Source of all values: a machine-learned model estimating the named method's output, not calculations or measurements. Some random noise has been added.

For a system consisting of Al on the Ge sublattice placed at the Cr3Ge-on-Ge(111) interface (remark: an idealized interface), the surrogate r²SCAN interfacial segregation energy is -0.7 eV.
The entry for Si-I containing an extra N atom between lattice sites attached to a vacancy decorated with two C on adjacent substitutional sites records the surrogate HSE trap binding energy (last interstitial only, all species neutral, positive if trapped) as about 3.0 eV.
The surrogate HSE data give the interstitial trapping energy for one Nb atom in an interstitial position trapped by a monovacancy with two In substituted in its first shell in Ge (remark: all defects neutral) as 1.9 eV.
For Pd on Si's site next to interstitial B in zinc-blende SiGe (F-43m, an ordered alloy), we find the surrogate HSE pair binding energy (positive means attraction) for neutral pair from neutral constituents to be about 3.3 eV.
Surrogate HSE predicts the binding energy of the complex (positive = bound) for neutral pair from neutral constituents for a tin-on-tungsten substitution complexed with a barium-on-tungsten substitution in 2H-S2W to be 0.66 eV.
Going by surrogate r2SCAN+rVV10, the relaxed work of separation (cost per unit area of detaching the film, with the impurity on the more favourable face) for the Pd(111)-on-Mo2C(101) interface carrying 11.8 atoms of S per square nanometre (remark: this method has passed no lab check, and failed one on pairs that react) should be about 2.07 J m⁻².
